Output of a DFT surrogate for real and hypothetical materials (not first-principles results):

When Hg4PdSe3 (R-3m) is calculated with ML-r2SCAN+rVV10, the compression modulus is 41.7 GPa.

We ran ML-DFT-r2SCAN on the (130) surface plane of BaMgTe2O6 (Cmcm) and found that its E_vac − E_VBM is 5.64 eV.

We ran ML-r2SCAN with HSE06 band edges on Ge on Sr's site in CaSrGe2O6 (C2/c) (in the growth that favours it most) (remark: further charges may be stable) and found that its ΔH_f (E_F = E_VBM + E_g/2) is 1.08 eV.

When an amorphous SiO2/HfO2 stack with an oxide layer whose cations are 50% gallium and 50% molybdenum is calculated with ML-DFT-r2SCAN (remark: a learned potential made the glass; this method failed a lab check; the HfO2 is largely crystalline), the gate threshold voltage shift is -0.018 V.

We ran ML-DFT-r2SCAN on strontium tellurate (Fmm2) and found that its m_e* is 0.56 mₑ.

When C14H15NO3 (P21) is calculated with ML-DFT-r2SCAN, the ε(0) is 3.81.

We ran ML-DFT-r2SCAN on a-SiO2-MgO-Sc2O3 (molar ratio 68.1:27.2:4.7) (remark: a learned potential made the glass) and found that its estimated band gap E_g including band-tail states is 4.35 eV.

When the (0001) surface plane of Gd17BiO27 (P3) is calculated with ML-DFT-r2SCAN, the surface energy γ is 0.96 J/m2.

We ran ML-r2SCAN+rVV10 on the (101) surface plane of YAgHg6Mg8Se8S8 (Cm) and found that its surface energy γ is 0.52 J/m2.

We ran ML-DFT-r2SCAN on Ca2ZnAl2 (C2/m) and found that its formation energy is -0.29 eV per atom.

We ran ML-DFT-r2SCAN on Tl2Sb2O(AsO4)2 (P21/c) and found that its compression modulus is 20.1 GPa.

When a-ZrO2-Al2O3-HfO2 (molar ratio 58.5:22:19.5) is calculated with ML-r2SCAN+rVV10 (remark: a learned potential made the glass), the mass density (ρ) is 5.55 g cm⁻³.